The numbers that follow are not calculations or measurements: all are machine-learned estimates of what the specified method would give. Some random noise has been added.

The pair binding energy (energy of the isolated neutral defects minus that of the neutral pair) that estimated HSE06 assigns to a single Be atom replacing Si paired with an extra Mn atom between lattice sites at nearest-neighbour distance in SiGe is 2.3 eV.
Based on estimated HSE06, the complex binding energy (sum of the two neutral formation energies minus that of the neutral pair) for the first-neighbour pair formed by Hf at a site normally held by Ge and one Sb atom in place of a host Ge atom in SiGe, ordered as zinc blende (the real alloy is random) is estimated at 0.63 eV.
Note that the estimated HSE06 pair binding strength (energy by which the neutral pair lies below its separate neutral constituents) for silicon with the Cu_i defect sitting right next to substitutional Li on the Si site is 3.11 eV.
With estimated HSE06, the defect-pair binding energy (all species neutral, positive for attraction) for an extra Cu atom between lattice sites and one H atom in an interstitial position on neighbouring sites in Si is about 0.8 eV.
The table lists the estimated HSE06 incremental interstitial binding energy for the Zr_i defect added to a single Te3V defect in Ge (remark: all defects neutral) as 1.6 eV.
Turning to Na substituting for Ge and one Na atom in an interstitial position on neighbouring sites in germanium, the estimated HSE06 association energy (energy released on pairing, with all species neutral) amounts to 2.2 eV.
We consider an extra Au atom between lattice sites attached to a cluster of three N substituted next to a vacancy in germanium, for which the estimated HSE06 capture energy (drop in energy on adding one neutral interstitial to the neutral cluster) is about 3.40 eV.
When the Re_Si substitutional defect in the first coordination shell of a single Ta interstitial in silicon (remark: all defects neutral) is treated with estimated HSE06, the pairwise binding energy is about 2.4 eV.
Estimated HSE06 pair binding energy (neutral charge states, negative if unbound) for substitutional Br directly beside an interstitial Hf atom in Si (Fd-3m): 2.23 eV.
In estimated HSE06, the neutral complex binding energy associated with one Zn atom in an interstitial position and the B-on-Ge substitution in adjacent positions in the SiGe (F-43m) lattice is 0.9 eV.
When substitutional Pd on the Ge site directly beside a single Pd atom replacing Ge in SiGe, ordered as zinc blende (the real alloy is random) is treated with estimated HSE06, the defect-pair binding energy (all species neutral, positive for attraction) is 0.2 eV.
